Output of a DFT surrogate for materials that may not exist:

We ran ML-r²SCAN with HSE06's shift on amorphous Hf-Al-Zr-O-N (cation ratio Hf:Al:Zr = 53:35:12, N/(N+O) = 0.29) (remark: a learned potential made the glass; this method failed a lab check) and found that its estimated optical band gap (Tauc) is 3.8 eV.